Estimates for ideal, clean interfaces

Fm-3m Pd(100) on F-43m VFeSb(100) was studied in estimated r2SCAN+rVV10 (remark: this method failed a lab check: work of separation), where its work of separation equals 3.57 J/m2. Within estimated r2SCAN+rVV10, I41/amd WB(001) on P6422 TaSi2(10-10) is found to have a work of separation of 3.55 J/m2. Cc Cu2GeSe3(010) on Fm-3m Xe(110) was studied in estimated r2SCAN+rVV10, where its work of separation equals 0.17 J/m2. the B2 TbMg (100)/monoclinic TaTe2 (20-1) interface was studied in estimated r2SCAN+rVV10, where its work of separation equals 2.03 J/m2. Within estimated r2SCAN+rVV10, the tetragonal FeNi (101)/chalcopyrite CaGeN2 (100) interface (remark: this method failed a lab check: work of separation) is found to have a work of separation of 3.63 J/m2. Within estimated r2SCAN+rVV10, the hexagonal NbN (10-10)/tetragonal Ta2Ni (110) interface is found to have a work of separation of 4.57 J/m2. the chalcopyrite AgGaTe2 (110)/tetragonal MgF2 (100) interface was studied in estimated r2SCAN+rVV10, where its work of separation equals 0.33 J/m2. the orthorhombic BiInO3 (010)/rhombohedral GeTe (11-20) interface was studied in estimated r2SCAN+rVV10, where its work of separation equals 0.61 J/m2. the D03 LaMg3 (110)/orthorhombic BaCO3 (101) interface was studied in estimated r2SCAN+rVV10 (remark: this method failed a lab check: work of separation), where its work of separation equals 0.73 J/m2. Within estimated r2SCAN+rVV10, the antiperovskite Na3OCl (110)/cubic InAs (110) interface is found to have a work of separation of 1.08 J/m2. the delafossite PtCoO2 (01-12)/trigonal BaZnO2 (01-12) interface was studied in estimated r2SCAN+rVV10 (remark: this method failed a lab check: work of separation), where its work of separation equals 1.33 J/m2. Within estimated r2SCAN+rVV10, R-3m Bi(0001) on P63/m Si3N4(10-10) (remark: this method failed a lab check: work of separation) is found to have a work of separation of 0.93 J/m2. the bcc Na (100)/cubic Mg3NF3 (100) interface was studied in estimated r2SCAN+rVV10 (remark: this method failed a lab check: work of separation), where its work of separation equals 0.57 J/m2. Fm-3m LaSb(100) on P63/mmc Pt2Si3(0001) was studied in estimated r2SCAN+rVV10, where its work of separation equals 1.91 J/m2. Within estimated r2SCAN+rVV10, the hexagonal GaN (0001)B/cubic Si (111) interface is found to have a work of separation of 2.42 J/m2. the B2 TiTc (100)/tetragonal Ta2B (211) interface was studied in estimated r2SCAN+rVV10, where its work of separation equals 5.44 J/m2. the cubic ThN (100)/rhombohedral BaGeF6 (01-12) interface was studied in estimated r2SCAN+rVV10 (remark: this method failed a lab check: work of separation), where its work of separation equals 1.44 J/m2. Within estimated r2SCAN+rVV10, R-3m RbNdSe2(10-14) on Fm-3m Li2Te(110) is found to have a work of separation of 0.46 J/m2. the Chevrel-phase Mo3Te4 (10-11)/hexagonal Tc (10-10) interface was studied in estimated r2SCAN+rVV10, where its work of separation equals 2.07 J/m2. the pyrochlore Bi2Ir2O7 (111)/monoclinic Pt6Si5 (001) interface was studied in estimated r2SCAN+rVV10, where its work of separation equals 2.54 J/m2. the orthorhombic W2C (101)/B27-TiB (001) interface was studied in estimated r2SCAN+rVV10, where its work of separation equals 5.31 J/m2. Pnnm FeAs2(001) on Pnma SrZnO2(001) was studied in estimated r2SCAN+rVV10, where its work of separation equals 1.56 J/m2. Within estimated r2SCAN+rVV10, the tetragonal Y2BiO2 (103)/orthorhombic Nb2B3 (010) interface is found to have a work of separation of 2.38 J/m2. Within estimated r2SCAN+rVV10, the cubic Yb (110)/α-W (100) interface is found to have a work of separation of 2.31 J/m2.